Estimated by a model fitted to DFT

Formula & Case & Method & Migration barrier [eV] \\
\hline
tetragonal ZrO2 & Cl on interstitial sites, q = +3 & ML-r2SCAN & 1.43 \\